Surrogate-model predictions

compound & theory & remark & result \\
\hline
Fd-3m Bi2Ru2O7(111) on P-3m1 CaZn2P2(0001) & estimated r2SCAN+rVV10 & this method failed a lab check: work of separation & work of separation (WoS) 1.4 J m⁻² \\
TiN(100) on an AuZn(100) substrate & estimated r2SCAN+rVV10 & - & work of separation (WoS) 1.4 J m⁻² \\
Sm(0001) on a Cr₃C(011) substrate & estimated r2SCAN+rVV10 & - & work of separation (WoS) 3.6 J m⁻² \\
Ru(0001) on a WB₂(0001) substrate & estimated r2SCAN+rVV10 & - & work of separation (WoS) 5.9 J m⁻² \\
Pt(111) on a Ni(100) substrate & estimated r2SCAN+rVV10 & - & work of separation (WoS) 4.9 J m⁻² \\
NdSe(100) on a CrO₂(110) substrate & estimated r2SCAN+rVV10 & - & work of separation (WoS) 3.1 J m⁻² \\
hexagonal GaN(101̄0) on an YTaO₄(010) substrate & estimated r2SCAN+rVV10 & - & work of separation (WoS) 1.5 J m⁻² \\
K(110)/Sr-terminated SrMoO₃(001) (cubic perovskite type) interface & estimated r2SCAN+rVV10 & this method has passed no lab check, and failed one on pairs that react & interfacial cleavage energy 0.4 J m⁻² \\